| Formula | Space group | Case | Theory | Result |
|---|---|---|---|---|
| Cs3Gd(AsO4)2 | P21 | - | ML-DFT-r2SCAN | incompressibility 36 GPa |
| Ta$_{2}$Co on AlP (001) | - | - | ML-DFT-r2SCAN | interfacial energy 0.9 J/m2 |
| NaCa3TaO6 | R-3c | (01-11) surface | ML-DFT-r2SCAN | γ$_{surf}$ 1.1 J/m2 |
| Ge$_{2}$H$_{4}$Br$_{4}$O | P2$_{1}$/c, #14 | - | ML-r2SCAN+rVV10 | CBM effective mass 0.8 m0 |